Task: estimate the ML-r²SCAN result for ScTi3N4 (C2/m).
Answer: bulk elastic modulus 272 GPa

Q: What does ML-DFT-LDA give for Co1 Zn3 Zr4 (P2/m)?
A: The bulk elastic modulus is 128 GPa.

Task: estimate the ML-r²SCAN result for Ag7 Cr1 Ni8 Sn16 (P-3m1).
Answer: bulk elastic modulus 92 GPa

Task: estimate the ML-r²SCAN result for La1 Sn1 Ti1 (P4/nmm).
Answer: bulk elastic modulus 63 GPa

Q: What does ML-r²SCAN give for Bi1 Li1 Pd5 (I4/mmm)?
A: The bulk elastic modulus is 127 GPa.

Task: estimate the ML-r²SCAN result for ZrGeBi6As2O18 (P-1).
Answer: bulk elastic modulus 93 GPa

Q: What does ML-r²SCAN give for Al2 Au1 Sr2 (C2/m)?
A: The bulk elastic modulus is 39.9 GPa.

Q: What does ML-GGA-PBEsol give for Au11 Co1 Ti4 (Amm2)?
A: The bulk elastic modulus is 177 GPa.

Task: estimate the ML-r²SCAN result for Ca2 Cu3 Si1 (P63/mmc).
Answer: bulk elastic modulus 75 GPa

Q: What does ML-r2SCAN+rVV10 give for Pd1 Rh1 Te6 (Cmmm)?
A: The bulk elastic modulus is 62 GPa.

Q: What does ML-r2SCAN+rVV10 give for Al1 F1 Si1 Sr1 (P4/nmm)?
A: The bulk elastic modulus is 63 GPa.

Q: What does ML-r²SCAN give for In1 Mg2 Pd4 Sn1 (R-3m)?
A: The bulk elastic modulus is 123 GPa.

Task: estimate the ML-r2SCAN+rVV10 result for KInI2 (P21/c).
Answer: bulk elastic modulus 12.5 GPa

Task: estimate the ML-r2SCAN+rVV10 result for Bi2 Cd1 S4 (R-3m).
Answer: bulk elastic modulus 41.6 GPa

Q: What does ML-r²SCAN give for BaCrAs (P4/nmm)?
A: The bulk elastic modulus is 34.7 GPa.

Q: What does ML-r²SCAN give for Bi4 Fe5 N3 O2 (P-4m2)?
A: The bulk elastic modulus is 66 GPa.